* Ba5O4S (R3m, rhombohedral): ML-r2SCAN+rVV10 highest Γ-point LO phonon wavenumber 418 cm-1